Estimates, from a fitted model

For each compound: ML-estimated photoelectric work function [electron-volts]; ML-estimated formation enthalpy [eV/atom]; ML-estimated room-temperature thermal conductivity [W/(m K)]; ML-estimated Debye temperature [kelvins]; ML-estimated bulk modulus B [gigapascals]
BaSiSeF: 3.6, -2.26, 2.29, 261, 47.2
GaAsS4: 5.4, -0.42, 2.74, 239, 22.2
TiBiS3: 5.2, -0.96, 0.91, 235, 45.9
Gd1.97Er0.03O3: 3.8, -3.79, 4.67, 370, 133
AlS (P63/mmc): 5.7, -1.24, 12.1, 322, 30.6
ScH8N2Cl5: 5.0, -1.03, 1.31, 267, 14.7
MnFe2P2 (I4/mmm): 4.4, -0.54, 5.5, 467, 135
P2SiS4: 5.3, -0.43, 3.13, 223, 13.2
Rb2SeI6: 5.1, -0.72, 0.458, 109, 13.6
KCsO: 2.3, -1.26, 1.16, 161, 24.6
Ce0.01Nd0.99 (P63/mmc): 3.2, -0.04, 10.8, 160, 32.0
Re23B50: 4.9, -0.45, 88, 739, 362
K2Mo6O6: 2.6, -1.57, 8.1, 335, 79
RbGaTe2: 4.6, -0.83, 1.16, 146, 17.7
CdH4C2ON5: 5.1, -0.13, 1.46, 271, 21.6
As0.98Ge0.02: 4.8, 0.00, 4.37, 260, 38.2
SrBi2Te4: 5.0, -0.63, 0.89, 166, 35.9
Mn3CdHg3Te7: 4.8, -0.35, 0.69, 145, 36.6
HPbC2ON3: 4.8, -0.15, 1.44, 230, 30.2
Dy1.16La3.84Ge4: 3.2, -0.92, 0.98, 244, 64
CsK2CoF6: 3.7, -2.77, 1.20, 261, 37.0
K3Mn: 2.3, 0.17, 19.5, 117, 6.0
NaFe2N2: 3.3, -0.31, 13.0, 428, 87
Zr2MnI5: 4.0, -1.00, 1.02, 147, 22.1